ML estimates for real and hypothetical materials (not calculations)

| Formula | System | Method | Remark | Result |
|---|---|---|---|---|
| TeO₂-Lu₂O₃ glass (molar ratio 71.8:28.2) | - | ML-r2SCAN | a learned potential made the glass | static dielectric constant 15.2 |
| olivine-type Ca₂SiSe₄ | arsenic incorporated on the selenium sublattice (AsSe), in the growth that favours it most | ML-r2SCAN+rVV10 with HSE06 band edges | further charges may be stable | formation energy for EF in the middle of the band gap 1.58 eV |